Estimates, from a fitted model

Na$_{6}$MgSe$_{4}$ is characterized by a room-temperature ML-estimated coefficient of thermal conductivity of 0.9 W/(m K).